Predictions of a model fitted to DFT

Calculations on SrMg2ZnS4 (P21) (at 300 K) with ML-r2SCAN+rVV10 yield a κ_L of 2.21 W/(m K).
Calculations on SrHf4(AsO4)6 (R-3) (temp. 300 K) with ML-DFT-r2SCAN yield a κ_L of 0.87 W/(m K).
With ML-r2SCAN+rVV10, we obtain for K2Se2 (P63/mmc) (at 300 K) a κ_L of 0.99 W/(m K).
Calculations on ErNbTl4Si4O18 (Fd-3m) (at 300 K) with ML-DFT-r2SCAN yield a κ_L of 2.63 W/(m K).